Estimates, from a fitted model

Students should remember that HfAl<sub>1.2</sub>Zn<sub>1.8</sub> has an ML-estimated formation energy of -0.46 eV/atom.